Surrogate-model predictions

[surrogate HSE06] m-ZrO2, (Ca(Zr)–As(O)) defect complex: pair binding energy (Fermi level in the middle of the gap, energy released on pairing) = 0.8 eV
[estimated HSE06] monoclinic ordered Hf0.5Zr0.5O2 (Pc, monoclinic), (Be(Zr)–As(Zr)) defect complex, compositionally ordered alloy: pair binding energy ((As(Zr)–Be(Zr))^5- formed from As(Zr)^3- + Be(Zr)^2-, energy released on pairing) = -0.17 eV
[ML-predicted HSE06] tetragonal rutile SnO2, (Cu(i)–Mg(Sn)) defect complex: pair binding energy (neutral pair from neutral constituents, energy released on pairing) = 4.92 eV
[ML-HSE06] β-Ga2O3, (Ga(i)–Mg(Ga)) defect complex: pair binding energy ((Mg(Ga)–Ga(i))^2+ formed from Mg(Ga)^- + Ga(i)^3+, energy released on pairing) = 2 eV
[estimated HSE06] Ge, (C(i)–B(Ge)) defect complex: pair binding energy (Fermi level in the middle of the gap, energy released on pairing) = 1.1 eV
[surrogate HSE06] α-quartz SiO2 (P3_221, trigonal), (F(O)–Ca(Si)) defect complex: pair binding energy ((Ca(Si)–F(O))^2+ formed from Ca(Si)^+ + F(O)^+, energy released on pairing) = 1.55 eV
[estimated HSE06] zircon-type HfSiO4, (Re(Hf)–Ba(Hf)) defect complex: pair binding energy ((Ba(Hf)–Re(Hf))^4- formed from Ba(Hf)^2- + Re(Hf)^2-, energy released on pairing) = -0.95 eV
[estimated HSE06] hexagonal La2O3 (P-3m1, trigonal), (Cu(i)–Y(La)) defect complex: pair binding energy ((Y(La)–Cu(i))^3+ formed from Y(La)^0 + Cu(i)^3+, energy released on pairing) = 0.38 eV
[ML-HSE06] zinc-blende SiGe (F-43m), Se on Si's site next to a vacancy of Ge, an ordered alloy: pair binding energy (Fermi level at the valence band maximum, energy released on pairing) = 1.52 eV
[ML-HSE06] cubic Y2O3 (Ia-3, cubic), (Ca(Y)–C(Y)) defect complex: pair binding energy ((C(Y)–Ca(Y))^+ formed from C(Y)^2+ + Ca(Y)^-, energy released on pairing) = 1 eV
[ML-predicted HSE06] monoclinic HfO2 (P2_1/c, monoclinic), (V(Hf)–La(Hf)) defect complex: pair binding energy ((La(Hf)–V(Hf))^3- formed from La(Hf)^- + V(Hf)^2-, energy released on pairing) = 0.77 eV
[surrogate HSE06] CuAu-I ordered In0.5Ga0.5As, (Li(i)–V(Ga)) defect complex, compositionally ordered alloy: pair binding energy (Fermi level in the middle of the gap, energy released on pairing) = 1.25 eV